Estimates, from a fitted model

For each compound: ML-estimated Debye temperature Θ_D [K]; ML-estimated mean atomic volume [Å³]; ML-estimated Vickers hardness [GPa]
InRh2 | 277 15.5 3.38
O0.4Mn2Al2.6 | 520 13.4 6.1
Ca6Ta2Cu3Te3O23 | 433 12.2 7.2
Dy2Cu6P3 | 340 14.9 4.38
CaNi2Sn | 280 17.8 3.30
YbSi13 | 483 19.3 8.6
Ga3Si2Te6 | 182 30 1.71
Ti0.94Al0.06 | 409 17.4 2.88
NdSe3 | 209 25 1.91
In0.06B0.94I3 | 93.9 39 0.96
Ho3Fe5O12 | 504 11.8 11.2
TiSiNi2 | 373 12.1 6.6
Sc3Cu4In2 | 328 17.4 4.58
BaNi2 | 177 20 2.94
YbGa3 | 260 19.1 2.32
BaAu2Si2 | 255 21 3.90